monoclinic NbZn2InSiPd5 (space group C2/m) | ML-r²SCAN | G-modulus 44.7 GPa
triclinic Zr8Ge7MoO32 (space group P-1) | ML-HSE | high-frequency dielectric constant ε_∞ 4.34
CuInSnS4 (space group P4122) | ML-r2SCAN+rVV10 | estimated VBM–CBM gap 0.85 eV
ErPt2/InGaP2(110) Schottky junction | ML-r²SCAN | interfacial energy γ 0.31 J/m2
monoclinic BaGa2O4 (space group P2_1/c), gallium self-interstitial, at the allowed chemical potentials that minimize its formation energy | ML-r2SCAN with HSE06 band edges (remark: further charges may be stable) | defect formation energy E^f for a mid-gap Fermi level 0.24 eV
tetragonal CoPd12Al3 (space group P4/mmm) | ML-r²SCAN | plasma energy 3.91 eV
Ga25Si15Bi60 glass | ML-r2SCAN+rVV10 (remark: a learned potential made the glass) | E 35.2 GPa
Pb3HfTi2O9 (space group P1) | ML-r²SCAN | high-frequency dielectric constant ε_∞ 6.03
SrSF (space group C2/m) | ML-r²SCAN | B_0 55 GPa
cubic OsSn (space group P2_13) | ML-r²SCAN | ε(0) 41.5
body-centered tetragonal In(001)/orthorhombic SrCaSi(101) junction, fit 3 | ML-r2SCAN+rVV10 (remark: this method failed a lab check) | work per unit area to separate the interface into two free surfaces 1.32 J/m2
triclinic Ba2Ga2HgGe4Se13S (space group P1) | ML-HSE | high-frequency dielectric constant ε_∞ 6.18
Y0.5Bi0.5ScO3/KTa0.75Nb0.25O3 on Ba0.5Pb0.5TiO3(001) | an ML model of a dielectric-dependent hybrid + SOC (remark: this method failed a lab check) | valence band discontinuity ΔE_v (positive if higher in the first layer) 0.98 eV
NaTl8Ag3Hg4F24 (space group Cc) | ML-r²SCAN | estimated VBM–CBM gap 1.63 eV
monoclinic Ca3MoN4 (space group C2/c), (001) surface plane, from the bulk band edges | ML-HSE | valence band maximum below the vacuum level 4.61 eV
Pt(111) on top of BaO(110) (rock salt structure) | ML-r2SCAN+rVV10 with HSE06 band edges | Schottky barrier Φ_n 1.52 eV